Approximate values from a learned model.

Compound  Symmetry  Theory  Remark  Estimated band gap [eV]
C22H18Br2Nb2O8  C2/m  ML-hybrid DFT (HSE06)  -  2.34
EuCsSiS<sub>4</sub>  P3m1  ML-hybrid DFT (HSE06)  -  1.13
Ta<sub>2</sub>Ra<sub>4</sub>O<sub>9</sub>  Ima2  ML-DD-r2SCANH with spin-orbit coupling  -  5.57
Sn<sub>9</sub>H<sub>6</sub>C<sub>6</sub>Br<sub>7</sub>NO<sub>8</sub>  P2<sub>1</sub>/c  ML-hybrid DFT (HSE06)  -  2.94
Tb3FeO6  Cmc21  ML-hybrid DFT (HSE06)  4f levels left out  4.18
UPbBa<sub>3</sub>S<sub>6</sub>  R-3c  ML-hybrid DFT (HSE06)  -  2.32
CuIn<sub>3</sub>Li<sub>2</sub>Se<sub>2</sub>S<sub>4</sub>  Imm2  ML-hybrid DFT (HSE06)  -  1.55
SrSi2  Pnma  ML-DD-r2SCANH with spin-orbit coupling  -  1.25